Estimated by a model fitted to DFT

I4/mmm Pt2Si(100) on I4/mmm TiAl3(101) / estimated r2SCAN+rVV10 / work of separation: 3.6 J/m²
cubic Co2MnSi (110) deposited on cubic SrTe (100) / estimated r2SCAN+rVV10 (remark: this method failed a lab check: work of separation) / work of separation: 0.97 J/m²
hexagonal TiSe (10-10) deposited on antifluorite K2Te (111) / estimated r2SCAN+rVV10 (remark: this method failed a lab check: work of separation) / work of separation: 0.19 J/m²
tetragonal NbAs (101) deposited on rhombohedral Ba2BiSbO6 (10-11) / estimated r2SCAN+rVV10 (remark: this method failed a lab check: work of separation) / work of separation: 1.09 J/m²
tetragonal FePt (001) deposited on cubic LiZn (111) / estimated r2SCAN+rVV10 / work of separation: 3.02 J/m²
tetragonal Zr2Ni (110) deposited on CaCu5-type ThIr5 (0001) / estimated r2SCAN+rVV10 / work of separation: 6.78 J/m²
rhombohedral RbLaSe2 (10-14) deposited on cubic PbSe (110) / estimated r2SCAN+rVV10 / work of separation: 0.53 J/m²
rhombohedral Zr3O (0001) deposited on bcc Na (111) / estimated r2SCAN+rVV10 / work of separation: 1.32 J/m²